# Approximate values from a learned model for real and hypothetical materials (not calculations)

ML-r²SCAN+rVV10 run on amorphous Ga63In37 oxide (remark: a learned potential made the glass) finished: energy of formation ΔEf = -1.9 eV/atom
ML-r²SCAN with HSE06's shift run on 49.3Lu2O3-50.7TiO2 glass (mol%) (remark: a learned potential made the glass; this method failed a lab check) finished: estimated Tauc band gap = 4.4 eV
ML-r2SCAN meta-GGA run on strontium digermanide in P-3m1, trigonal, (11-22) surface plane finished: electron work function = 3.5 eV
ML-r2SCAN meta-GGA run on ScInO4 in P2/c, (102) surface finished: E_surf = 1.1 J/m2
ML-r2SCAN meta-GGA run on GaY2N3 in P61 finished: formation energy from the elements = -1.4 eV/atom
ML-r²SCAN+rVV10 with HSE06 band edges run on cubic Pd3Sn (100)/orthorhombic GeS (100) Schottky contact (remark: this method failed a lab check) finished: ΦBn = 0.8 eV
ML-r²SCAN+rVV10 run on silver(II) chloride in Pnna, orthorhombic finished: hole mass = 3.0 mₑ
ML-r²SCAN+rVV10 with HSE06 band edges run on perovskite SrBiO3 (10-1) deposited on orthorhombic Sb2Se3 (100) finished: valence band lineup (film measured from the substrate) = -0.4 eV
ML-r2SCAN meta-GGA run on 30.7Al2O3-54.9GeO2-14.4SiO2 glass (mol%) (remark: a learned potential made the glass) finished: zero-frequency dielectric constant = 7.5
ML-r²SCAN+rVV10 run on two-layer Nb2CuSe4 slab (remark: this method failed a lab check) finished: work of separation = 0.40 J/m2
ML-r2SCAN meta-GGA run on Ca2Ga7Mg12 in P-3, trigonal, (01-11) surface plane finished: electron work function = 3.6 eV
ML-r2SCAN meta-GGA run on kesterite-type copper manganese tin sulfide, temperature: 300 K finished: lattice thermal conductivity without isotope scattering = 7 W/m-K